Machine-learning estimates for materials that may not exist

Gd$_2$Ag$_2$SeS$_3$ (Cm, no. 8), (100) surface
functional: ML-r2SCAN+rVV10
surface energy: 0.7 J/m2

melt-quenched amorphous zirconium phosphorus hafnium oxynitride (Zr$_{0.61}$P$_{0.2}$Hf$_{0.19}$O$_{1.633}$N$_{0.311}$)
functional: ML-r2SCAN meta-GGA
remark: a learned potential made the glass
static dielectric constant: 19

C$_{10}$H$_{16}$Br$_2$N$_2$Ni (P6$_3$, no. 173)
functional: ML-r2SCAN+rVV10
mean electron mass: 18 m_e

Rh(111) on LiGaO2(100) (β-NaFeO2 structure)
functional: ML-r2SCAN+rVV10
remark: this method failed a lab check
work of separation: 2.0 J/m²

amorphous SiO$_2$/HfO$_2$ interface modified by an oxide layer of 50 at.% B and 50 at.% Bi on a cation basis
functional: ML-r2SCAN meta-GGA
remark: a learned potential made the glass; this method failed a lab check; the HfO2 is largely crystalline
threshold shift: -0.60 V

Sr$_{10}$H$_{12}$O$_8$ (P$\bar{1}$, no. 2)
functional: ML-r2SCAN+rVV10
mean electron mass: 1.7 m_e

SrHfO3/LaScO3 on SrHfO3(001)
functional: an ML model of a dielectric-dependent hybrid with spin–orbit coupling
remark: this method failed a lab check
hole barrier from the first layer into the second: -0.5 eV

a-Al$_2$O$_3$–Ru$_3$In interface
functional: ML-r2SCAN meta-GGA
remark: a learned potential made the glass
unrelaxed work of separation: 0.8 J/m²

CdZnSe$_2$ (P$\bar{4}$m2, no. 115), Ni substituting for Zn
functional: ML-r2SCAN+rVV10 with HSE06 band edges
remark: further charges may be stable
transition level above valence band (+1/0): 0.2 eV

amorphous Sb43Ag21Te36
functional: ML-r2SCAN+rVV10
remark: a learned potential made the glass
Young's modulus: 31 GPa

Ga$_2$Te$_5$ (P$\bar{4}$2$_1$m, no. 113)
functional: ML-r2SCAN+rVV10
mean lattice thermal conductivity with one isotope of each element at 300 K by the Boltzmann equation in r2SCAN: 2.4 W/(m K)

Na2HgO2 (I4/mmm), (110) surface
functional: ML-r2SCAN+rVV10
ionization energy: 5.0 eV

film of CoGa(110) (Pm$\bar{3}$m) on Zn$_2$PN$_3$(100) (Cmc2$_1$)
functional: ML-r2SCAN+rVV10 with HSE06 band edges
remark: this method failed a lab check
electron barrier: 2.4 eV

NaLiHf6N2 (P321), (10-10) surface
functional: ML-r2SCAN meta-GGA
work function: 3.1 eV

Ti$_2$Ru$_{21}$B$_6$ (Fm$\bar{3}$m, no. 225), Ru_Ti + Ti_Ru antisite pair, charge: 0
functional: ML-r2SCAN meta-GGA
energy to exchange two nearby atoms: 0.1 eV

Y$_3$ONTe$_2$ (C2/m, no. 12), vacancy on the Te sublattice
functional: ML-HSE06 hybrid DFT
remark: further charges may be stable
transition level above valence band (+1/0): 1.9 eV